These calculated values have been blurred a little, so none is exact

Crystal & Space group & System & Functional & Remark & Result \\
\hline
cuprite Cu2O & - & nearest-neighbor pair of Zn substituting for Cu and Mg in place of one Cu atom & approximate HSE06 & the host may rearrange around Mg_Cu–Zn_Cu(0) & binding energy for all-neutral constituents 1.88 eV \\
monoclinic HfO2 & - & nearest-neighbour configuration of Cu at an interstitial site and Sn on the Hf sublattice & approximate HSE06 & - & complex binding energy, Sn_Hf(0) + Cu_i(+2) → Sn_Hf–Cu_i(+2) -0.16 eV \\
α-Al2O3 & - & nearest-neighbor pair of Si replacing an Al atom and a Si_Al substitution & approximate HSE06 & - & pair binding energy for a Fermi level at mid-gap -0.9 eV \\
h-BN & - & complex of a single B atom replacing N and Si substituting for B at nearest-neighbour separation & approximate HSE06 & - & equilibrium binding energy at mid-gap 1.13 eV \\
4H-SiC & - & Ge on Si's site next to interstitial C & approximate HSE06 & - & binding energy (positive if they attract) (Fermi level at the valence band's top) 0 eV \\
α-quartz SiO2 & - & single As atom replacing Si directly beside a single Ge atom replacing Si & approximate HSE06 & - & energy gain upon As_Si(+1) + Ge_Si(0) → As_Si–Ge_Si(+1) 0.36 eV \\
c-In2O3 & - & carbon on the oxygen site paired with carbon on the oxygen site & approximate HSE06 & a level of C_O–C_O may be missing & binding energy (positive if they attract) (Fermi level at the conduction band's bottom) 5.17 eV \\
silicon & - & nearest-neighbor pair of a F interstitial and C substituting for Si & approximate HSE06 & - & pair binding energy at total charge -1 0.28 eV \\
zinc-blende SiGe & F-43m & vacancy on the Ge site beside a B_Ge substitution, an ordered alloy & approximate HSE06 & B_Ge–v_Ge(-1) can rearrange into a lower defect; v_Ge(0) can rearrange into a lower defect & binding energy associated with B_Ge(-1) + v_Ge(0) → B_Ge–v_Ge(-1) -0.05 eV \\
monoclinic ZrO2 & P21/c & substitutional Si on the Zr sublattice next to an Y_Zr substitution & approximate HSE06 & - & fixed-charge binding energy for Si_Zr(+1) + Y_Zr(-1) → Si_Zr–Y_Zr(0) 0.82 eV \\
rutile GeO2 & - & Si on Ge's site next to a vacancy of O & approximate HSE06 & - & pair binding energy (Si_Ge(0) + v_O(0) → Si_Ge–v_O(0)) 0.46 eV \\
zinc-blende GaAs & - & nearest-neighbor pair of nitrogen at an arsenic site and an arsenic atom occupying a gallium site & approximate HSE06 & - & binding energy for all-neutral constituents 1.08 eV \\
hexagonal La2O3 & P-3m1 & nearest-neighbour pair of Zr substituting for La and the H interstitial & approximate HSE06 & a level of Zr_La(0) may be missing & binding energy for all-neutral constituents 3.08 eV \\
zincite (ZnO) & - & first-neighbour pair formed by the Li-on-Zn substitution and S substituting for O & approximate HSE06 & Li_Zn–S_O(+3) has rearranged away from the named sites; Li_Zn–S_O(+3) may not be converged; a level of Li_Zn(0) may be missing; Li_Zn probably holds its hole too weakly here; the host may rearrange around S_O(+2) & association energy for Li_Zn(0) + S_O(+2) + h⁺ → Li_Zn–S_O(+3) 2.72 eV \\
wurtzite AlN & - & S occupying one N site next to the Y_Al substitutional defect & approximate HSE06 & - & reaction energy gain for S_N(+1) + Y_Al(0) → S_N–Y_Al(+1) -0.62 eV \\
zinc-blende InP & - & interstitial H directly beside a single H interstitial & approximate HSE06 & - & binding energy (positive if they attract) (Fermi level at mid-gap) 0.92 eV \\